## InNi4Zn3 (space group P4/mmm, No. 123)
ML-r2SCAN results
modulus of rigidity (G): 53 GPa

## Bi2CoRhS2 (space group P21)
ML-r²SCAN+rVV10 results
modulus of rigidity (G): 70 GPa

## Tl2ScPuSe4 (space group P2/m, No. 10)
ML-r²SCAN+rVV10 results
effective mass of a hole (m*h): 0.9 m0

## Ti2NbCr2 (110) surface (space group I4/mmm, No. 139)
an ML model of the study of adsorption in HSE06+D4 (starting from r²SCAN's structures) results
H* adsorption energy ΔE_ads (hybrid DFT, HSE06+D4): -1.3 eV